Estimates for ideal, clean interfaces

Compound; Theory; Remark; Result
triclinic HfZrO4(001) [baddeleyite (001)]/orthorhombic InGaN2(010) [wurtzite (10-10)] stack; estimated r²SCAN+rVV10; -; work of separation (WoS) 1.74 J/m2
A15 Cr3Si(111)/cubic PmPo(100) stack; estimated r²SCAN+rVV10; -; work of separation (WoS) 2.34 J/m2
tetragonal CoPt(001)/cubic AcH2(110) stack; estimated r²SCAN+rVV10; -; work of separation (WoS) 1.87 J/m2
monoclinic TaAs2(10-1)/hexagonal Ru(10-11) stack; estimated r²SCAN+rVV10; -; work of separation (WoS) 3.35 J/m2
Pm-3m Sr3SnO(110) on Fm-3m Al(110); estimated r²SCAN+rVV10; -; work of separation (WoS) 1.17 J/m2
cubic YZn(100)/fcc Cu(110) stack; estimated r²SCAN+rVV10; -; work of separation (WoS) 3.47 J/m2
Immm Nb3B4(001) on P42/mnm NiF2(110); estimated r²SCAN+rVV10; this method failed a lab check: work of separation; work of separation (WoS) 1.31 J/m2
Ir(111) coating on KTaO3(110) (cubic perovskite structure); estimated r²SCAN+rVV10; this method failed a lab check: a work of adhesion's change between two substrates; interfacial cleavage energy 1.03 J/m2
orthorhombic PdSi(011)/FeB-type ZrGe(001) stack; estimated r²SCAN+rVV10; -; work of separation (WoS) 2.04 J/m2
tetragonal BaTiO3(100)/tetragonal ZnGa2Te4(100) stack; estimated r²SCAN+rVV10; -; work of separation (WoS) 0.41 J/m2
rutile IrO2(110)/hexagonal BeO(11-20) stack; estimated r²SCAN+rVV10; this method failed a lab check: work of separation; work of separation (WoS) 0.91 J/m2
L12 ThRh3(100)/B2 ErMg(110) stack; estimated r²SCAN+rVV10; -; work of separation (WoS) 4.24 J/m2
CuZn(110) on Ti2N(101) (anti-rutile structure); estimated r²SCAN+rVV10; this method has passed no lab check, and failed one on pairs that react; interfacial cleavage energy 2.7 J/m2
δ-ZnCl2(100)/trigonal CaZn2As2(0001) stack; estimated r²SCAN+rVV10; -; work of separation (WoS) 0.67 J/m2
cubic YPd3(100)/orthorhombic IrGe(001) stack; estimated r²SCAN+rVV10; -; work of separation (WoS) 3 J/m2
bcc Cr(111)/γ′-Cu3Al(021) stack; estimated r²SCAN+rVV10; -; work of separation (WoS) 3.16 J/m2
L10 MnPt(110)/monoclinic ZnWO4(110) stack; estimated r²SCAN+rVV10; this method failed a lab check: work of separation; work of separation (WoS) 1.55 J/m2
Im-3m Li(100) on Pm-3m ZrRh3(100); estimated r²SCAN+rVV10; -; work of separation (WoS) 2.94 J/m2
P4/nmm Ta2Se(001) on I4/mmm Rb2CaH4(001); estimated r²SCAN+rVV10; this method failed a lab check: work of separation; work of separation (WoS) 0.24 J/m2
cubic NbC(100)/hexagonal Tc(10-11) stack; estimated r²SCAN+rVV10; -; work of separation (WoS) 3.98 J/m2
rhombohedral PtTe(0001)/rutile IrO2(101) stack; estimated r²SCAN+rVV10; -; work of separation (WoS) 0.87 J/m2
tetragonal Ba2OTe(001)/cubic BeS(110) stack; estimated r²SCAN+rVV10; -; work of separation (WoS) 0.36 J/m2
bcc Nb(111)/orthorhombic W2C(010) stack; estimated r²SCAN+rVV10; -; work of separation (WoS) 5.78 J/m2
C2/c Cu6Sn5(110) on Pnma SrCaSi(001); estimated r²SCAN+rVV10; this method failed a lab check: work of separation; work of separation (WoS) 1.68 J/m2